Properties predicted by machine learning for known or invented materials (not simulated directly)

Task: estimate the ML-HSE06 + spin-orbit coupling result for a MgS₀.₄₃₇₅Se₀.₄₃₇₅Te₀.₁₂₅/In₀.₂₅Al₀.₆₈₇₅Ga₀.₀₆₂₅As heterostructure, coherently strained to (001)-oriented InAs₀.₂₅P₀.₇₅ (remark: this method failed a lab check).
Answer: electron barrier from the first layer into the second -0.25 eV